Estimates, from a fitted model

# ML-estimated Young's modulus [GPa]; ML-estimated enthalpy of formation [eV/atom]; ML-estimated thermal conductivity [W/(m K)]; ML-estimated atomic volume [Å³]
aluminum bismuth arsenide Al₃Bi₂As₅ 67 -0.26 3.6 24.3
CuBSeS 142 -0.35 5.2 15.55
hafnium tantalum carbide Hf₀.₃Ta₀.₇C₀.₉₄ 499 -0.88 37 11.37
Si0.084Ge0.8465Sb0.0446Sn0.025 101 0.01 4.8 23.2
Sr7In3 26.4 -0.35 0.68 40.7
Ta₀.₃₃Fe₀.₃₀₈₂Ru₀.₀₂₆₈Al₀.₃₃₅ intermetallic 247 -0.34 6.4 14.45
cerium iron lead germanide CeFe₂Pb₀.₅Ge₁.₅ 112 -0.43 3.9 18.32
SrSm2Fe2O7 188 -2.90 3.7 12.56
NaSi₃Pd 87 -0.27 25 17.54
calcium oxide Ca₃O₄ 146 -2.89 6.3 13.71
titanium vanadium carbide Ti₀.₂V₀.₈C [Fm3̄m, no. 225] 472 -0.63 30 9.47
aluminum arsenide Al₆As 95 -0.10 32 18.42
Fe5PO10 148 -1.89 5.1 11.29
manganese carbide Mn₃C₂ [Pnma, no. 62] 316 -0.11 13 9.09
Cu₀.₇Ag₀.₃ intermetallic 108 0.03 280 13.43
neodymium boride NdB₂ 263 -0.59 30 13.11
Si₂P₂O 79 -1.02 11 18.23
Ti0.885Fe0.0112Cr0.1008O0.0018 108 -0.01 8 16.79
Y₁₂Ni₆Sn intermetallic 72 -0.42 1.4 24.2
Mg3Co5Si2O12 165 -2.31 3.6 10.55
Si₃Pb 90 0.16 11 23.7
iron copper aluminum oxide Fe₀.₂₇Cu₀.₇₃Al₂O₄ 247 -2.78 6.7 9.58
Zr₂Mn₃Ga intermetallic 173 -0.36 5.1 16.00
Ni₀.₇Cu₀.₃ intermetallic 192 -0.02 130 11.12
GdPbGe₃Pd₂W₆ 189 -0.18 7.6 17.09
Mn₀.₀₂₂In₂.₇₇₈₅Ni₂.₀₄₉₅Sn₀.₁₅ intermetallic 133 -0.22 43 17.43
AlN₄Nb₄Ti 338 -1.20 14 11.83
tantalum vanadium carbide Ta₀.₇V₀.₃C 505 -0.68 26 10.56
Ni₄Sb₅.₈Sn₆.₂ 111 -0.23 33 22.5
Nb₀.₃₇₈Ta₀.₁₆₂Fe₀.₃₇Al₀.₀₉ intermetallic 237 -0.19 8 15.01
Ti0.93In0.07 124 -0.07 7.8 17.73
Ba0.92Ni4Sb8.39Sn3.61 109 -0.32 14 23.5